Learned estimates of DFT results for known or invented materials.

When YCu2Ge2 (I4/mmm) is calculated with ML-DFT-r2SCAN, the vibrational free energy F_vib at T = 600 K is -165 meV atom⁻¹.
We ran ML-DFT-r2SCAN on La3CrS6 (Pnnm) and found that its vibrational free energy F_vib at T = 600 K is -136 meV atom⁻¹.